Surrogate-model predictions

[ML-HSE06] cubic GaAs, one Zn atom in place of a host Ga atom next to the Cl_As substitutional defect (remark: shallow levels aren't counted): CBM-referenced depth of ε(+1/-1) = 0.07 eV